Estimates, from a fitted model

compound | ML-estimated Debye temperature [K]
Ag3Al5Dy2O12 (silver aluminum dysprosium oxide) | 430
Li2Sb3Al2 | 260
H12FeC2Se2O12F6 | 300
HfZrTaN3 (space group Fm-3m) | 490
YCo4.77Fe0.23 | 360
Ba-Ga-Ir compound BaGa2Ir3 | 270
Gd0.8Dy0.2 | 170
Co-Bi compound CoBi | 240
Rh0.2Ir0.8Br3 | 140
SeB | 340
Pr2NiPtO6 | 370
osmium(IV) bromide | 120
CuNi3N (copper nickel nitride) | 370
NbTiTe0.1Zr0.9 | 220
Ta0.86P0.14Te2 | 170
CaMg2P2 (calcium magnesium phosphide) | 470
LuAgBi | 180
Nb3P3Pd6RhSi3 | 280
B0.01Ga0.99As | 350
ErAl7As3 (erbium aluminum arsenide) | 340
Zn10.24As0.05Co2.66 | 350
Ca0.72Mn0.28Cr2O4 (calcium manganese chromium oxide) | 590
KTa2As2 (potassium tantalum arsenide) (space group P4/mmm) | 200
CeOs3F2 (cerium osmium fluoride) | 270